Surrogate-model predictions (not simulated directly):

We ran ML-r²SCAN on NaNdTiO4 [No. 129] and found that its C66 is 73.3 GPa.
We ran ML-r²SCAN on Y3Au2Zn [No. 123] and found that its C66 is 39.8 GPa.
We ran ML-r2SCAN+rVV10 on Dy2SnSe4 [C2/m] and found that its C66 is 23.3 GPa.
We ran ML-r²SCAN on PtSc2InGa [No. 107] and found that its C66 is 59.9 GPa.